These calculated values have been blurred a little, so none is exact

approximate HSE06 predicts that a defect pair of Cl incorporated on the Se sublattice and a vacancy on the W sublattice (Cl(Se)–V(W)) in 2H-WSe2 has a binding energy (positive if they attract) (between neutral defects) of 2.09 eV. approximate HSE06 gives a defect pair of Ca incorporated on the Ga sublattice and Mg incorporated on the Ga sublattice (Ca(Ga)–Mg(Ga)) in GaN a transition level above valence band (-1/-2) of 1.27 eV.